Neural-network predictions:

compound & space group & case & method & remark & transition level above valence band (0/-1) [eV] \\
\hline
BaSrMgSb2 & Pna21 & Ba vacancy & ML-hybrid DFT (HSE06) & further charges may be stable & 0.03 \\
Cd1 Cu2 Sn1 Te4 & I-42m, no. 121 & Li_Cd center & ML-hybrid DFT (HSE06) & further charges may be stable & 0.04 \\